# Learned estimates of DFT results (not simulated directly)

We ran ML-r2SCAN+rVV10 on amorphous Si0.28C0.49H0.23 (ρ = 2.037 g/cm³) (remark: a learned potential made the glass) and found that its Young's modulus is 137 GPa.

When amorphous S66Al20In14 is calculated with ML-r2SCAN+rVV10 (remark: a learned potential made the glass), the Young's modulus is 37 GPa.

We ran ML-r2SCAN+rVV10 on amorphous Ga2O3-ZrO2-ZnO (37 mol% Ga2O3 and 12.3 mol% ZnO, balance ZrO2) (remark: a learned potential made the glass) and found that its Young's modulus is 119 GPa.

When amorphous In42Ag36Te22 is calculated with ML-r2SCAN+rVV10 (remark: a learned potential made the glass), the Young's modulus is 41 GPa.

We ran ML-r2SCAN+rVV10 on amorphous SiO2-La2O3-B2O3-MgO (14.2 mol% La2O3, 12.3 mol% MgO and 9.3 mol% B2O3, balance SiO2) (remark: a learned potential made the glass) and found that its Young's modulus is 68 GPa.

When amorphous Zr40Ta33Hf27 oxide is calculated with ML-r2SCAN+rVV10 (remark: a learned potential made the glass), the Young's modulus is 125 GPa.

When amorphous SnO2-La2O3-HfO2 (19 mol% La2O3 and 7.1 mol% HfO2, balance SnO2) is calculated with ML-r2SCAN+rVV10 (remark: a learned potential made the glass), the Young's modulus is 106 GPa.

When amorphous Al2O3-La2O3-SiO2 (18.2 mol% SiO2 and 13.6 mol% La2O3, balance Al2O3) is calculated with ML-r2SCAN+rVV10 (remark: a learned potential made the glass), the Young's modulus is 121 GPa.

We ran ML-r2SCAN+rVV10 on amorphous HfO2-La2O3-SiO2 (32.3 mol% SiO2 and 19.8 mol% La2O3, balance HfO2) (remark: a learned potential made the glass) and found that its Young's modulus is 97 GPa.

We ran ML-r2SCAN+rVV10 on amorphous S66Nb23Ge6As5 (remark: a learned potential made the glass) and found that its Young's modulus is 28 GPa.

When amorphous Te47Ge24Se17Ga12 is calculated with ML-r2SCAN+rVV10 (remark: a learned potential made the glass), the Young's modulus is 24 GPa.

We ran ML-r2SCAN+rVV10 on amorphous Si53P8Se39 (remark: a learned potential made the glass) and found that its Young's modulus is 40 GPa.